# Learned estimates of DFT results (not simulated directly)

We ran ML-DD-RSH-CAM on Li on Sr's site in SrIn2Se4 in Fddd (remark: further charges may be stable) and found that its (0/1−) charge transition level above the VBM is 0.53 eV. When the point defect Li_Zn in zinc sulfide (ZnS) in F-43m, cubic is calculated with ML-DFT-HSE06 (remark: further charges may be stable), the (0/1−) charge transition level above the VBM is 0.18 eV. We ran ML-DFT-HSE06 on the point defect F_Se in Mg6S5Se in C2/m, monoclinic (remark: further charges may be stable) and found that its (0/1−) charge transition level above the VBM is 3.48 eV. We ran ML-DFT-r2SCAN on the point defect Al_Ge in germanium carbide (GeC) in P63mc, hexagonal (remark: further charges may be stable) and found that its (0/1−) charge transition level above the VBM is 0.20 eV. We ran ML-DFT-HSE06 on the point defect N_O in zinc pyroarsenate (Zn2As2O7) in C2/c, monoclinic (remark: further charges may be stable) and found that its (0/1−) charge transition level above the VBM is 1.75 eV. When the point defect Bi_O in zinc metatitanate (ZnTiO3) in R-3c, rhombohedral is calculated with ML-r2SCAN with HSE06 band edges (remark: further charges may be stable), the (0/1−) charge transition level above the VBM is 2.97 eV. We ran ML-r2SCAN with HSE06 band edges on the point defect Ge_P in MgP2 in P43212, tetragonal (remark: further charges may be stable) and found that its (0/1−) charge transition level above the VBM is 1.18 eV. We ran ML-r2SCAN with HSE06 band edges on the point defect Sr_Ca in As6Ca4O19 in P-1, triclinic (remark: further charges may be stable) and found that its (0/1−) charge transition level above the VBM is 4.50 eV. When Pt on S's site in Ga2TeS2 in I41md is calculated with ML-r2SCAN+rVV10 with HSE06 band edges (remark: further charges may be stable), the (0/1−) charge transition level above the VBM is 1.59 eV. We ran ML-DFT-HSE06 on the point defect Cr_Mg in AgAlMg2Se4 in I-42m, tetragonal (remark: further charges may be stable) and found that its (0/1−) charge transition level above the VBM is 2.33 eV. When the point defect Li_Zn in copper zinc silicon selenide (Cu2ZnSiSe4) in Pmn21, orthorhombic is calculated with ML-r2SCAN with HSE06 band edges (remark: further charges may be stable), the (0/1−) charge transition level above the VBM is 0.06 eV. We ran ML-r2SCAN with HSE06 band edges on the point defect S_N in Ca3Ga2N4 in C2/c, monoclinic (remark: further charges may be stable) and found that its (0/1−) charge transition level above the VBM is 2.82 eV.